Machine-learning estimates, not calculations

The F_i-Zn_W complex in 2H-tungsten disulfide was studied in estimated HSE06, where its association energy for Zn_W^0 + F_i^1- -> (Zn_W-F_i)^1- (positive = bound) equals 0.44 eV.
A vacancy of Si next to interstitial Fe in diamond cubic Si (Fd-3m) was studied in estimated HSE06 (remark: shallow levels aren't counted), where its charge-state transition level (1-/2-) referenced to the VBM equals 1.1 eV.
Within ML-predicted HSE06, K on Si's site next to La on Hf's site in HfSiO4 (I41/amd) is found to have an association energy for neutral pair from neutral constituents (positive = bound) of 1.76 eV.
Within ML-HSE06, Ag on Ga's site next to interstitial F in zinc-blende GaAs (F-43m) is found to have an association energy for neutral pair from neutral constituents (positive = bound) of 0.63 eV.
Vanadium in an interstitial position complexed with B substituting for In in IGZO (InGaZnO4) (P2/m) (alloy in an ordered configuration) was studied in ML-predicted HSE06, where its association energy for Fermi level at the valence band maximum (positive = bound) equals 1.23 eV.
Within ML-HSE06, Ru diffusing interstitially in diamond-cubic germanium (q=+2) is found to have a migration barrier of 0.98 eV.
Si migration by the interstitial mechanism in HfZrO4 (Pc) (ordered ferroelectric, charge 0) was studied in estimated r2SCAN, where its migration barrier equals 1.14 eV.
Within estimated HSE06, F on O's site next to P on Al's site in α-Al2O3 (R-3c) (remark: shallow levels aren't counted) is found to have a charge-state transition level (3+/1+) referenced to the VBM of 4.13 eV.
Within ML-estimated HSE06, the Sc_Si-Pd_Ge complex in zinc-blende SiGe (alloy in an ordered configuration) (remark: shallow levels aren't counted) is found to have a charge-state transition level (0/1-) referenced to the VBM of 0.43 eV.
Sc on Ga's site next to interstitial O in wurtzite GaN (P63mc) was studied in ML-HSE06 (remark: shallow levels aren't counted), where its charge-state transition level (1+/0) referenced to the VBM equals 0.32 eV.
Interstitial Cr next to interstitial Fe in 4H-SiC (P63mc) was studied in ML-estimated HSE06 (remark: shallow levels aren't counted), where its charge-state transition level (2+/1+) referenced to the VBM equals 1.57 eV.
The H_i-Si_O complex in A-lanthana was studied in ML-estimated HSE06, where its association energy for Si_O^2+ + H_i^1+ -> (Si_O-H_i)^3+ (positive = bound) equals 0.88 eV.
Within ML-HSE06, Mg on Si's site next to a vacancy of Si in alpha-quartz SiO2 (P3221) (remark: shallow levels aren't counted) is found to have a charge-state transition level (2-/4-) under the CBM of 1.9 eV.
Within ML-predicted HSE06, C on Sn's site next to Ti on Sn's site in rutile SnO2 (P42/mnm) is found to have an association energy for C_Sn^1+ + Ti_Sn^0 -> (C_Sn-Ti_Sn)^1+ (positive = bound) of 0.61 eV.
Within ML-estimated HSE06, the Cr_i-I_O complex in monoclinic hafnia (P2_1/c) is found to have an association energy for I_O^1- + Cr_i^1- -> (I_O-Cr_i)^2- (positive = bound) of 0.77 eV.
Within ML-predicted HSE06, the Mo_Ti-Mg_Ti complex in anatase titanium dioxide (I4_1/amd) is found to have an association energy for Mg_Ti^1+ + Mo_Ti^2+ -> (Mg_Ti-Mo_Ti)^3+ (positive = bound) of -0.01 eV.
Within ML-estimated HSE06, the Cl_i-N_B complex in h-boron nitride (P6_3/mmc) is found to have an association energy for N_B^0 + Cl_i^1- -> (N_B-Cl_i)^1- (positive = bound) of 2.41 eV.
Within estimated HSE06, Ga on O's site next to I on O's site in α-quartz GeO2 (P3121) is found to have an association energy for Fermi level at the conduction band minimum (positive = bound) of 1.14 eV.
The P_N-Li_Al complex in wurtzite aluminum nitride (P6_3mc) was studied in ML-predicted HSE06, where its association energy for Fermi level at the valence band maximum (positive = bound) equals 5.85 eV.
Within surrogate HSE06, Hf on Ga's site next to interstitial Be in β-Ga2O3 (C2/m) is found to have an association energy for Hf_Ga^1+ + Be_i^0 -> (Hf_Ga-Be_i)^1+ (positive = bound) of 0.16 eV.
The Li_i-In_Si complex in beta-silicon nitride was studied in ML-HSE06, where its association energy for In_Si^1- + Li_i^1+ -> (In_Si-Li_i)^0 (positive = bound) equals 0.8 eV.
Within estimated HSE06, Sb on Ce's site next to interstitial O in ceria (CeO2) (Fm-3m) (remark: shallow levels aren't counted) is found to have a charge-state transition level (1-/3-) referenced to the VBM of 3.15 eV.
Within ML-estimated HSE06, the W_In-B_In complex in CuAu-I ordered InGaAs2 (alloy in an ordered configuration) is found to have an association energy for neutral pair from neutral constituents (positive = bound) of 0.01 eV.
The O_i-S_O complex in wurtzite zinc oxide (P6_3mc) was studied in ML-predicted HSE06 (remark: shallow levels aren't counted), where its charge-state transition level (1+/0) referenced to the VBM equals 0.73 eV.
The V_Zr-Be_Zr complex in baddeleyite (zirconium dioxide) was studied in ML-HSE06, where its association energy for Be_Zr^0 + V_Zr^0 -> (Be_Zr-V_Zr)^0 (positive = bound) equals 1.47 eV.